Approximate values: calculated results with some random noise added.

The entry for a complex of an oxygen-site vacancy and a hafnium-site vacancy (VO–VHf) in orthorhombic HfO$_2$ (Pca2$_1$) records the approximate HSE06 metastable (-1/-2) double acceptor level below the conduction band as about 4.13 eV.
For As on Si's site next to P on Ge's site in zinc-blende SiGe (F-43m, an ordered alloy) (remark: As_Si–P_Ge can rearrange into a lower defect), we find the approximate HSE06 binding energy (neutral pair from neutral constituents, energy cost of separating the pair) to be about 0.0 eV.
As for migration of the palladium interstitial in monoclinic ZrO$_2$ (P2$_1$/c, monoclinic, 2+ charge state), the upper-bound estimate of the three-dimensional migration energy barrier with approximate r2SCAN comes out at about 4.2 eV.
The approximate HSE06 prediction for the impurity segregation energy (interface minus bulk Si$_{0.75}$Ge$_{0.25}$) of the Si-on-Si$_{0.75}$Ge$_{0.25}$(001) heterojunction with Sn incorporated on an interfacial Ge or Si lattice site (sheet concentration of 1.66×10¹⁴ atoms/cm²) (remark: the alloy is an ordered stand-in) is 0.06 eV.
As for a complex of substitutional hafnium on the yttrium site and substitutional germanium on the yttrium site (HfY–GeY) in cubic Y$_2$O$_3$ (remark: some electrons of Ge_Y(-2) may be the host's own), the binding energy ($\mathrm{Ge_{Y}}^{-2}$ + $\mathrm{Hf_{Y}}^{+1}$ ⇌ ($\mathrm{Ge_{Y}}$–$\mathrm{Hf_{Y}}$)$^{-1}$, energy cost of separating the pair) with approximate r2SCAN comes out at about 0.67 eV.
The E$_{rel}$ (Ge site, Si$_{0.75}$Ge$_{0.25}$ interior, main interface site = 0) obtained with approximate HSE06 for N in place of Ge or Si at the interface of Si0.75Ge0.25 on Si(001) (1.69×10¹⁴ per cm²) (remark: another sort of site lies lower; the alloy is an ordered stand-in; a nearly equal site gives another shift) is -0.04 eV.
For reference, the approximate HSE06 (+2/+1) double donor level below the conduction band for a complex of an oxygen-site vacancy and substitutional nitrogen on the oxygen site (VO–NO) in MgO is 5.25 eV.
We consider O_N at the In$_{0.25}$Ga$_{0.75}$N/GaN(0001) interface (sheet concentration of 0.95×10¹⁴ atoms/cm²), for which the approximate r2SCAN impurity segregation energy (interface minus bulk GaN) is -0.5 eV.
